Surrogate-model predictions for known or invented materials.

Calculations on the (100) surface of CaYAlTiO6 in Pm with ML-DFT (r2SCAN) yield a surface energy of 1.5 J/m2.

With ML-r2SCAN+rVV10, we obtain for tetragonal Rh5As2 in P4/nmm a shear modulus of 78 GPa.

With ML-RPBE, we obtain for a monoclinic Pd8Si2P(110) slab in C2/m an adsorption energy of OH by RPBE of 0.2 eV.

With ML-r2SCAN+rVV10, we obtain for K(110) deposited on MnP-type NiGe(210) (remark: this method failed a lab check) a work of separation of 1.2 J/m².

Calculations on a tetragonal RhPt3Sb8(310) slab in I4/m with ML-DFT (r2SCAN) yield a work function of 4.7 eV.

Calculations on rhombohedral InSbS2 in R-3m with ML-hybrid DFT (HSE06) yield an estimated band gap of 0.0 eV.

With ML-r2SCAN+rVV10, we obtain for a monoclinic TlPb3O3F(10-3) slab in Pm (from the bulk band edges) an ionization energy of 5.0 eV.

With ML-r2SCAN+rVV10, we obtain for orthorhombic Mg2ZnTe2Se in Cmc2_1 (T = 300 K) an isotopically pure lattice thermal conductivity of 8 W/(m K).

Calculations on cubic Ni2BSbO6 in P-43n with ML-r2SCAN+U and HSE06 yield a static dielectric constant of 9.

Calculations on cubic Hf2Sc4Al18Si3 in Pm-3n with ML-DFT (r2SCAN) yield an estimated band gap of 0.0 eV.

With ML-hybrid DFT (HSE06), we obtain for amorphous Ge27As48S25 (remark: a learned potential made the glass) an estimated gap without tail states of 1.8 eV.

Calculations on an orthorhombic Zr6Ru5Ir(114) slab in Immm with ML-DFT (r2SCAN) yield a surface energy of 2.2 J/m2.

Calculations on Se8Po in Cm with ML-r2SCAN+rVV10 yield a shear modulus of 11 GPa.

With ML-DFT (r2SCAN), we obtain for monoclinic C13H12N4O4 in P2_1 (remark: without LO-TO splitting) a highest zone-center phonon frequency of 3246 cm-1.

With ML-r2SCAN+rVV10, we obtain for a film of cubic CsAu(110) on palmierite-type Sr3V2O8(01-12) (remark: this method failed a lab check) a work of separation of 0.6 J/m².

With ML-r2SCAN+rVV10, we obtain for bilayer KC2H3O3 (remark: this method failed a lab check) a work of separation of 0.22 J/m².

Calculations on orthorhombic TaCo5 in Cmmm with ML-DFT (r2SCAN) yield an estimated band gap of 0.0 eV.

With ML-DFT (r2SCAN), we obtain for tetragonal KSrBi2O6 in I-42m an estimated band gap of 0.0 eV.

With ML-DFT (r2SCAN), we obtain for tetragonal CaMgCuIr2 in I-4m2 a plasma frequency of 3.7 eV.

Calculations on Ga2O3-doped TiO2 glass (23.5 mol% Ga2O3) with ML-r2SCAN+rVV10 (remark: a learned potential made the glass) yield a density of 4.3 g/cm³.

Calculations on a rhombohedral La5Sn2Sr2(11-20) slab in R3 with ML-DFT (PBEsol) yield a work function of 2.7 eV.

With an ML model of the study of adsorption in HSE06+D4 (starting from r2SCAN+rVV10's structures), we obtain for the (023) surface of Zr4IrN2 in Cmcm an adsorption energy of H by HSE06+D4 of -1.4 eV.

Calculations on crystalline Zr3Nb in contact with a-HfO2 with ML-DFT (r2SCAN) (remark: a learned potential made the glass; this method failed a lab check) yield an effective work function of 3.6 eV.

With ML-HSE06 with spin–orbit coupling, we obtain for the CdS1−xTex (x = 0.75)/CdTe interface, coherently strained to (001)-oriented CdTe (remark: this method failed a lab check) a hole barrier from the first layer into the second of -0.1 eV.

With ML-DFT (r2SCAN), we obtain for Al2O3-BaO glass (41.8 mol% Al2O3, balance BaO) (remark: a learned potential made the glass) a static dielectric constant of 11.

With ML-r2SCAN+rVV10, we obtain for a film of tetragonal Ta3B2(110) on tetragonal BaTiO3(100) (remark: this method failed a lab check) a work of separation of 3.0 J/m².

With ML-DFT (r2SCAN), we obtain for hexagonal CaCo3Ni2 in P6/mmm an estimated band gap of 0.0 eV.

With ML-DFT (r2SCAN), we obtain for a neutral Ge vacancy (VGe) in rhombohedral NaCo3Ge4 in R-3m (Ge-rich chemical potentials) a formation energy of 1.3 eV.

Calculations on monolayer SnSe/PtTe with ML-r2SCAN+rVV10 yield a unrelaxed work of separation of 0.4 J/m².

With ML-DFT (r2SCAN), we obtain for monoclinic La2Pd3AgSn2 in Pm a formation energy of -0.8 eV/atom.

With ML-r2SCAN with HSE06 band edges, we obtain for VRh on CdTe(001) (remark: this method failed a lab check) an electron barrier of 0.5 eV.

With ML-DFT (r2SCAN), we obtain for cubic Cu3Al2W2O12 in Pn-3 an estimated band gap of 1.4 eV.